formula  functional  remark  result
ZnTe(110) [F-43m]/WS2(0001) [P63/mmc] heterojunction  ML-r2SCAN+rVV10 with HSE06 band edges  -  hole barrier from ZnTe into WS2 0.02 eV
P-3m1 MgBr2(0001) on 4H SiC(0001)A  ML-r2SCAN+rVV10 with HSE06 band edges  -  hole barrier from MgBr2 into SiC -2.90 eV
Rb2HgO2(001) [I4/mmm]/SrZnO2(001) [Pnma] heterojunction  ML-r2SCAN+rVV10 with HSE06 band edges  -  hole barrier from Rb2HgO2 into SrZnO2 0.51 eV
P31c Si3N4(10-10) on R-3c LaAlO3(11-20)  ML-r2SCAN+rVV10 with HSE06 band edges  -  hole barrier from Si3N4 into LaAlO3 2.05 eV
ZnSnP2(110) [I-42d]/Ba4Ta2O9(0001) [P63/m] heterojunction  ML-r2SCAN+rVV10 with HSE06 band edges  -  hole barrier from ZnSnP2 into Ba4Ta2O9 1.51 eV
InF3(10-14) [R-3c]/KSmS2(10-14) [R-3m] heterojunction  ML-r2SCAN+rVV10 with HSE06 band edges  4f levels left out  hole barrier from InF3 into KSmS2 -4.30 eV
RbTmO2(10-11) [R-3m]/Si3Ge(110) [P-4m2] [diamond structure (100)] heterojunction, fit 2  ML-r2SCAN+rVV10 with HSE06 band edges  4f levels left out  hole barrier from RbTmO2 into Si3Ge -3.53 eV
FeSi(100) [P213]/SrTiO3(100) [Pm-3m] heterojunction  ML-r2SCAN+rVV10 with HSE06 band edges  -  hole barrier from FeSi into SrTiO3 2.10 eV
Al2O3(100) [C2/m]/VFeSb(110) [F-43m] heterojunction  ML-r2SCAN+rVV10 with HSE06 band edges  -  hole barrier from Al2O3 into VFeSb -3.45 eV
P3121 Te(10-10) on C2/m Al2O3(100)  ML-r2SCAN+rVV10 with HSE06 band edges  -  hole barrier from Te into Al2O3 3.24 eV
Fm-3m LiCl(100) on P4/nmm PbBrF(001)  ML-r2SCAN+rVV10 with HSE06 band edges  -  hole barrier from LiCl into PbBrF -0.27 eV
SiO2(001) [P43212]/Cu2ZnSiTe4(001) [I-42m] heterojunction  ML-r2SCAN+rVV10 with HSE06 band edges  -  hole barrier from SiO2 into Cu2ZnSiTe4 -3.95 eV
LaCuOSe(100) [P4/nmm]/PbTiO3(100) [Pm-3m] heterojunction  ML-r2SCAN+rVV10 with HSE06 band edges  -  hole barrier from LaCuOSe into PbTiO3 1.65 eV
BaH2(001) [Pnma]/Cs2TeCl6(100) [Fm-3m] heterojunction  ML-r2SCAN+rVV10 with HSE06 band edges  -  hole barrier from BaH2 into Cs2TeCl6 1.20 eV
YCuO2(11-20) [P63/mmc]/AlBN2(100) [Pmc21] [wurtzite (11-20)] heterojunction  ML-r2SCAN+rVV10 with HSE06 band edges  -  hole barrier from YCuO2 into AlBN2 0.10 eV
WSe2(0001) [P63/mmc]/Na2Te(110) [Fm-3m] heterojunction  ML-r2SCAN+rVV10 with HSE06 band edges  -  hole barrier from WSe2 into Na2Te 0.12 eV
MoO3(100) [Pnma]/SrTiO3(100) [Pm-3m] heterojunction  ML-r2SCAN+rVV10 with HSE06 band edges  -  hole barrier from MoO3 into SrTiO3 -2.04 eV
Na3OCl(100) [Pm-3m]/TlI(001) [Cmcm] heterojunction  ML-r2SCAN+rVV10 with HSE06 band edges  -  hole barrier from Na3OCl into TlI -0.66 eV
IrP3(100) [Im-3]/GaSb(110) [F-43m] heterojunction  ML-r2SCAN+rVV10 with HSE06 band edges  -  hole barrier from IrP3 into GaSb 0.67 eV
Fm-3m PbSe(100) on Cmc21 Zn2PN3(100)  ML-r2SCAN+rVV10 with HSE06 band edges  -  hole barrier from PbSe into Zn2PN3 1.38 eV
P-3m1 La2O3(0001) on Fm-3m SrO(100)  ML-r2SCAN+rVV10 with HSE06 band edges  -  hole barrier from La2O3 into SrO -0.40 eV
GeTe(111) [Fm-3m]/InP(111)B [F-43m] heterojunction, fit 3  ML-r2SCAN+rVV10 with HSE06 band edges  -  hole barrier from GeTe into InP 0.74 eV
Fm-3m RbF(100) on P31c Si3N4(10-10)  ML-r2SCAN+rVV10 with HSE06 band edges  -  hole barrier from RbF into Si3N4 -3.00 eV
Mg2Ge(110) [Fm-3m]/GaP(110) [F-43m] heterojunction  ML-r2SCAN+rVV10 with HSE06 band edges  -  hole barrier from Mg2Ge into GaP 0.83 eV
CuSbS2(100) [Pnma]/SrBi2Ta2O9(100) [Cmc21] heterojunction  ML-r2SCAN+rVV10 with HSE06 band edges  -  hole barrier from CuSbS2 into SrBi2Ta2O9 2.64 eV
Sb2Se3(100) [Pnma]/InSe(0001) [P-6m2] heterojunction  ML-r2SCAN+rVV10 with HSE06 band edges  -  hole barrier from Sb2Se3 into InSe 0.18 eV
PtF4(010) [Fdd2]/Cu2O(110) [Pn-3m] heterojunction  ML-r2SCAN+rVV10 with HSE06 band edges  -  hole barrier from PtF4 into Cu2O -1.17 eV
SiO2(110) [I-42d]/La2O3(0001) [P-3m1] heterojunction, fit 2  ML-r2SCAN+rVV10 with HSE06 band edges  -  hole barrier from SiO2 into La2O3 -2.23 eV
YBO3(100) [Cmcm]/SnSe(100) [Pnma] heterojunction  ML-r2SCAN+rVV10 with HSE06 band edges  -  hole barrier from YBO3 into SnSe -3.08 eV
FeP2(101) [Pnnm]/SrTiN2(001) [P4/nmm] heterojunction  ML-r2SCAN+rVV10 with HSE06 band edges  -  hole barrier from FeP2 into SrTiN2 0.41 eV
RbI(100) [Fm-3m]/SrTiO3(100) [Pm-3m] heterojunction  ML-r2SCAN+rVV10 with HSE06 band edges  -  hole barrier from RbI into SrTiO3 1.12 eV
Li2S(110) [Fm-3m]/BeTe(100) [F-43m] heterojunction  ML-r2SCAN+rVV10 with HSE06 band edges  -  hole barrier from Li2S into BeTe -2.22 eV